Estimates, from a fitted model

Columns: ML-estimated relative permittivity; ML-estimated indentation hardness [GPa]; ML-estimated characteristic Debye temperature [K]
SiTiO4 is 11.9 15.0 727
CaAl₃Fe₂Sb₃As₂ is 23.7 3.70 274
ErSnTaO₆ is 19.4 8.2 456
Sr₃CoIr₄O₁₂ is 13.9 8.9 332
Ba₂Ca₀.₈Zn₀.₂WO₆ is 23.2 8.3 372
NaLaP4O12 is 7.0 5.8 437
Ba₃MnNb₂Ni₇O₁₇ is 15.1 7.1 417
FeH₆Cl₃O₃ is 6.0 1.27 283
NaAlSiH₂O₅ is 5.8 5.0 563
Mn₀.₀₄V₀.₉₆O₁.₀₁ is 13.3 9.6 595
Sr2MgPb2O7 is 18.4 6.0 365
N2O11S4Ti2 is 13.2 3.11 323
CsLaSe₂O₈ is 9.9 2.48 266
Sr₂Cu(ClS)₂ [I4/mmm] is 10.9 1.77 265
Gd₂PbCoO₆ is 17.4 8.0 343
Sr₁.₉Fe₀.₁NbInLa₀.₀₃₆O₆.₀₅ is 27.0 8.3 456
GdAlH2O4 is 12.5 6.8 529
Hf₀.₁Ti₀.₉PbO₃ is 118 5.00 308
MnO₈Ta₂V [P2/c] is 23.4 8.8 419
GdNb₀.₅Ta₀.₅O₄ is 18.7 6.1 418
Sr₃Cu₂(FO₂)₂ is 12.1 5.5 403
BaSnTe₀.₅W₀.₅O₆ is 13.1 4.81 336
Dy₂CaB₈O₁₆ is 8.6 10.6 618
K2Pt0.9Pd0.1Br4 [P4/mmm] is 5.5 0.67 138
SmSeBrO₄ is 8.9 2.43 262
ZnFe₄CaO₈ is 15.7 7.5 519
CaSbO₂N is 12.6 4.23 327
Cs6RbTb4Br19 is 7.6 0.55 129
KNaO is 10.3 1.45 369
Te3Cd2O8 is 16.4 2.71 235
Ca0.98Cd0.02F2 is 6.9 1.73 504
LaHfNiO₆ is 18.3 8.1 396